Estimates for ideal, clean interfaces

ML-estimated r2SCAN+rVV10 run on Pnma SnS(100) on R-3m Sr2NI(10-14) finished: work of separation (WoS) = 0.68 J m-2
ML-estimated r2SCAN+rVV10 run on Zr(10-10) covered by ZrSi(010) finished: work of separation (WoS) = 3.55 J m-2
ML-estimated r2SCAN+rVV10 run on P63/mmc Hf(10-10) on P6/mmm CoSn(20-21) finished: work of separation (WoS) = 3.64 J m-2
ML-estimated r2SCAN+rVV10 run on NiSb(10-10) covered by YGe(010) finished: work of separation (WoS) = 1.64 J m-2
ML-estimated r2SCAN+rVV10 run on I-43d Cu15Si4(100) on Fm-3m ErSb(100) finished: work of separation (WoS) = 1.79 J m-2
ML-estimated r2SCAN+rVV10 run on Mg2NF(101) covered by OsAs2(010) finished: work of separation (WoS) = 0.96 J m-2
ML-estimated r2SCAN+rVV10 run on K3Sb(0001) covered by Ir(100) (remark: this method failed a lab check: work of separation) finished: work of separation (WoS) = 1.68 J m-2
ML-estimated r2SCAN+rVV10 run on K2MgH4(001) covered by SrTiO3(100) finished: work of separation (WoS) = 1.73 J m-2
ML-estimated r2SCAN+rVV10 run on Pm-3m Ni3Si(100) on Fm-3m Pt(100) finished: work of separation (WoS) = 4.91 J m-2
ML-estimated r2SCAN+rVV10 run on TaP(101) covered by hexagonal C(0001) finished: work of separation (WoS) = 0.38 J m-2
ML-estimated r2SCAN+rVV10 run on AlB2(0001) covered by Ga(100) finished: work of separation (WoS) = 1.58 J m-2
ML-estimated r2SCAN+rVV10 run on film of W(110) on zinc blende-type SiC(110) (remark: this method failed its lab check) finished: interfacial cleavage energy = 4.02 J m-2
ML-estimated r2SCAN+rVV10 run on Cu2O(111) covered by AlN(0001)A finished: work of separation (WoS) = 2.56 J m-2
ML-estimated r2SCAN+rVV10 run on LaP(100) covered by MoP(10-11) (remark: this method failed a lab check: work of separation) finished: work of separation (WoS) = 2.54 J m-2
ML-estimated r2SCAN+rVV10 run on P6/mmm CoSn(0001) on P63mc AlN(10-10) (remark: this method failed a lab check: work of separation) finished: work of separation (WoS) = 2.1 J m-2
ML-estimated r2SCAN+rVV10 run on Zr(0001) covered by Ta3B2(111) finished: work of separation (WoS) = 4.51 J m-2
ML-estimated r2SCAN+rVV10 run on TaNi2(001) covered by TmMg(100) finished: work of separation (WoS) = 3.74 J m-2
ML-estimated r2SCAN+rVV10 run on film of Mo(110) on YTaO4(010) (remark: this method failed a lab check: a work of adhesion's change between two substrates) finished: interfacial cleavage energy = 1.44 J m-2
ML-estimated r2SCAN+rVV10 run on BaSiN2(010) covered by Ca3PN(110) finished: work of separation (WoS) = 0.84 J m-2
ML-estimated r2SCAN+rVV10 run on Im-3m K(110) on P42/mnm IrO2(110) finished: work of separation (WoS) = 1.79 J m-2
ML-estimated r2SCAN+rVV10 run on Pnma TiSi(110) on Pm-3m YbHg(100) finished: work of separation (WoS) = 2.19 J m-2
ML-estimated r2SCAN+rVV10 run on hexagonal ZnS(10-10) [4H polytype] covered by Al(111) (remark: this method failed a lab check: work of separation) finished: work of separation (WoS) = 0.77 J m-2
ML-estimated r2SCAN+rVV10 run on Pm-3m BaSnO3(110) on P-4m2 AlInAs2(100) [zincblende (110)] finished: work of separation (WoS) = 1.94 J m-2
ML-estimated r2SCAN+rVV10 run on TiS3(001) covered by Cu3Al(100) (remark: this method failed a lab check: work of separation) finished: work of separation (WoS) = 0.83 J m-2